Estimated by a model fitted to DFT

{"compound": "theta-Al2O3", "system": "Ga_O-Y_Al pair", "method": "estimated HSE06 hybrid DFT", "remark": "shallow levels aren't counted", "(3+/+) thermodynamic transition level above the valence band edge [eV]": 2.56}